- intermetallic Ca₂Rh₄ZnCu₃ (P4̄m2, tetragonal): ML-DFT-r2SCAN shear modulus 36 GPa